Approximate values: calculated results with some random noise added.

The approximate r2SCAN segregation energy per defect for a Σ11(113) grain boundary in cobalt with boron both occupying interstice 1 and replacing the host atom at the large-volume site is -1.22 eV.
Approximate r2SCAN | O dissolved in Rh at 500 K | segregation energy at the deepest site | about -1.38 eV
Approximate r2SCAN | B incorporated on Ge or Si sites at the boundary between the Ge layer and the underlying Si(111) (1.95·10¹⁴ at./cm²) | segregation energy (from the interior of Ge) | about 0.1 eV
Applied to vacancy-assisted diffusion of substitutional platinum on rhodium sites in fcc Rh, approximate r2SCAN gives the vacancy formation energy as about 1.9 eV.
We consider the In₀.₉₃₇₅Ga₀.₀₆₂₅P/AlAs₀.₉₃₇₅P₀.₀₆₂₅ heterojunction, coherently strained to (001)-oriented GaAs₀.₆₈₇₅Sb₀.₃₁₂₅, for which the approximate HSE06+SOC electron barrier from the first layer into the second is 0.3 eV.
Result for Mg on Ti's site next to interstitial H in anatase TiO2 (I41/amd), approximate HSE06 level, binding energy (positive if they attract) (between neutral defects): 2.57 eV.
Our approximate HSE06 estimate of the transition level above valence band (+2/+1) for Mg on Ga's site next to a vacancy of Ga in beta-Ga2O3 (C2/m) (remark: Mg_Ga–v_Ga(+2) can rearrange into a lower defect; the host may rearrange around Mg_Ga–v_Ga(+2); Mg_Ga–v_Ga(+1) can rearrange into a lower defect; the host may rearrange around Mg_Ga–v_Ga(+1); Mg_Ga–v_Ga can rearrange into a lower defect) is 0.98 eV.
What does approximate HSE06 give for the conduction band offset (In0.25Ga0.75As less GaAs) of the interface of In₀.₂₅Ga₀.₇₅As grown on (001) GaAs? -0.20 eV.
